Estimates for ideal, clean interfaces

hexagonal TaB2(10-12) on top of hexagonal Mg(10-10)
functional: surrogate r2SCAN+rVV10
W_sep: 2.29 J m⁻²

L21 Co2MnAl(111) on top of trigonal Ti3O(10-10)
functional: surrogate r2SCAN+rVV10
W_sep: 4.26 J m⁻²

TiSi2(010) (Fddd) on top of antiperovskite Ti3InN(100)
functional: surrogate r2SCAN+rVV10
W_sep: 3.25 J m⁻²

cubic HoTl(100) on top of Pu2C3-type Y2C3(100)
functional: surrogate r2SCAN+rVV10
W_sep: 2.73 J m⁻²

A15 Nb3Au(100) on top of tetragonal Hf5Te4(100)
functional: surrogate r2SCAN+rVV10
W_sep: 1.73 J m⁻²

hexagonal SrAg5(10-10) on top of fcc Ni(111)
functional: surrogate r2SCAN+rVV10
W_sep: 2.39 J m⁻²

tetragonal FePt(101) on top of orthorhombic SrCaSn(100)
functional: surrogate r2SCAN+rVV10
remark: this method failed a lab check: work of separation
W_sep: 1.33 J m⁻²

orthorhombic PtSi(011) on top of tetragonal InGaP2(100) [zincblende (110)]
functional: surrogate r2SCAN+rVV10
remark: this method failed a lab check: work of separation
W_sep: 1.72 J m⁻²

fcc Au(111) on top of WC-type MoP(0001)
functional: surrogate r2SCAN+rVV10
W_sep: 3.39 J m⁻²

Cmcm TaB(111) on Pm-3m RbCaF3(100)
functional: surrogate r2SCAN+rVV10
remark: this method failed a lab check: work of separation
W_sep: 1.08 J m⁻²

L21 Co2FeAl(111) on top of rhombohedral IrF3(10-11)
functional: surrogate r2SCAN+rVV10
remark: this method failed a lab check: work of separation
W_sep: 2.73 J m⁻²

cubic BaSnO3(100) on top of tetragonal BiOBr(001)
functional: surrogate r2SCAN+rVV10
W_sep: 0.43 J m⁻²

tetragonal WSi2(001) on top of cubic HoTe(100)
functional: surrogate r2SCAN+rVV10
W_sep: 1.78 J m⁻²

tetragonal MnIr(112) on top of fcc Cu(111)
functional: surrogate r2SCAN+rVV10
W_sep: 3.38 J m⁻²

hexagonal Sm(0001) on top of cubic InSb(110)
functional: surrogate r2SCAN+rVV10
remark: this method failed a lab check: work of separation
W_sep: 1.83 J m⁻²

Ce(001) on TaN(10−11) (ε-TaN structure)
functional: surrogate r2SCAN+rVV10
remark: this method has passed no lab check, and failed one on pairs that react
W_sep: 3.29 J m⁻²